Predictions of a model fitted to DFT for real and hypothetical materials (not first-principles results).

ErOs2Zn5 [P4/mmm] | ML-HSE06 hybrid DFT (remark: 4f levels left out) | predicted band gap 0.0 eV
Hg1 I4 Zn1 [I41cd] | ML-G0W0 with spin-orbit coupling | predicted band gap 3.3 eV
Ca1 Hg12 Mg3 Te16 [I-4m2] | ML-HSEsol | predicted band gap 0.7 eV
Hf1 La6 O12 Pb1 [R-3] | ML-HSE06 hybrid DFT | predicted band gap 4.0 eV
Gd1 Nb1 O16 Zr6 [P1] | ML-HSE06 hybrid DFT | predicted band gap 4.9 eV
Co1 I10 Y6 [P-1] | ML-HSE06 hybrid DFT | predicted band gap 0.7 eV
Ba2 S5 Tl1 Y1 [Cmc21] | ML-HSE06 hybrid DFT | predicted band gap 1.7 eV
Ag1 Bi1 Nb1 Se3 [P21/m] | ML-HSE06 hybrid DFT | predicted band gap 0.0 eV